| Crystal | Space group | Case | Theory | Frequency below which heat is carried (50%) [cm-1] |
|---|---|---|---|---|
| SrZnS<sub>2</sub>O<sub>8</sub> | P-1, #2 | T = 300 K | ML-r²SCAN | 56.9 |
| lanthanum europium selenide La<sub>2</sub>EuSe<sub>4</sub> | I-42d, #122 | T = 300 K | ML-r²SCAN | 42.9 |
| silver sodium oxide AgNaO | P4/nmm, #129 | T = 300 K | ML-r²SCAN | 53.7 |
| Sr6BeHf(BO3)6 | R-3 | at 300 K | ML-r²SCAN | 48.4 |
| Ge<sub>3</sub>O<sub>4</sub> | Pbam, #55 | T = 300 K | ML-r²SCAN | 69.8 |
| leningradite V<sub>2</sub>Cu<sub>3</sub>PbO<sub>8</sub>Cl<sub>2</sub> | - | T = 300 K | ML-r²SCAN | 58.1 |
| Ca2Al2Se5 | P-3m1 | at 300 K | ML-r2SCAN+rVV10 | 61.7 |
| CuLa<sub>2</sub>AsS<sub>5</sub> | Cmc2<sub>1</sub>, #36 | T = 300 K | ML-r²SCAN | 40.2 |
| silver bismuth sulfide | I-42d, #122 | T = 300 K | ML-r²SCAN | 22.4 |
| BaLa2Se4 | Pnma | at 300 K | ML-r2SCAN+rVV10 | 38.3 |
| strontium manganese hafnium oxide Sr<sub>2</sub>MnHfO<sub>6</sub> | Fm-3m, #225 | T = 300 K | ML-r2SCAN+U | 142 |
| cadmium thiogallate | I-4, #82 | T = 300 K | ML-r²SCAN | 36.5 |